Machine-learning estimates, not calculations

With ML-estimated r²SCAN+rVV10, we obtain for Fm-3m TiN(100) on R-3m RbTbS2(10-14) (remark: this method failed a lab check: work of separation) a work of separation per unit area of 0.69 J m-2.

With ML-estimated r²SCAN+rVV10, we obtain for P6/mmm BaAg5(11-21) on Pmmn Cu3Sn(001) a work of separation per unit area of 1.62 J m-2.

With ML-estimated r²SCAN+rVV10, we obtain for a film of rhombohedral HgIn(01-12) on L12 NbRh3(100) a work of separation per unit area of 3.14 J m-2.

With ML-estimated r²SCAN+rVV10, we obtain for a film of cubic BP(110) on cubic PtP2(110) a work of separation per unit area of 2.56 J m-2.

Calculations on a film of D88 Ti5Si3(10-10) on α-Th(110) with ML-estimated r²SCAN+rVV10 yield a work of separation per unit area of 2.85 J m-2.

Calculations on a film of hexagonal NiAs(10-10) on cubic BeSe(110) with ML-estimated r²SCAN+rVV10 (remark: this method failed a lab check: work of separation) yield a work of separation per unit area of 0.97 J m-2.

With ML-estimated r²SCAN+rVV10, we obtain for a film of anti-ThCr2Si2-type Gd2BiO2(001) on monoclinic Ta6S(001) a work of separation per unit area of 3.09 J m-2.

With ML-estimated r²SCAN+rVV10, we obtain for a film of cubic ScN(100) on rhombohedral B6As(0001) a work of separation per unit area of 1.79 J m-2.

Calculations on a film of cubic BN(110) on NaCl-type NaH(100) with ML-estimated r²SCAN+rVV10 yield a work of separation per unit area of 0.52 J m-2.

With ML-estimated r²SCAN+rVV10, we obtain for a film of hexagonal LiPd(10-10) on trigonal Ge2Sb2Te5(0001) (remark: this method failed a lab check: work of separation) a work of separation per unit area of 1.43 J m-2.

Calculations on a film of C49 ZrSi2(010) on hexagonal HfB2(11-20) with ML-estimated r²SCAN+rVV10 yield a work of separation per unit area of 4.28 J m-2.

With ML-estimated r²SCAN+rVV10, we obtain for MoB2(01−12) covered by Sb(0001) (remark: this method has passed no lab check, and failed one on pairs that react) an interface separation energy of 1.38 J m-2.

With ML-estimated r²SCAN+rVV10, we obtain for a film of tetragonal Hf3Ge(100) on B2 TiRe(110) a work of separation per unit area of 4.15 J m-2.

With ML-estimated r²SCAN+rVV10, we obtain for a film of marcasite-type OsSb2(010) on monoclinic BiVO4(11-1) a work of separation per unit area of 0.4 J m-2.

Calculations on a film of trigonal IrGe4(10-10) on tetragonal MoSi2(001) with ML-estimated r²SCAN+rVV10 yield a work of separation per unit area of 2.38 J m-2.

With ML-estimated r²SCAN+rVV10, we obtain for a film of monoclinic Ta6S(10-1) on tetragonal CoPt(100) a work of separation per unit area of 4.56 J m-2.